ML-r²SCAN predicts that a neutral O vacancy in RbNbO<sub>3</sub> (rubidium niobate) (space group Cc) (O-rich) has an energy of formation of 5.49 eV. ML-r²SCAN gives a neutral Ni vacancy in NiIn<sub>2</sub> (space group Pnma) (Ni-rich) an energy of formation of 0.60 eV.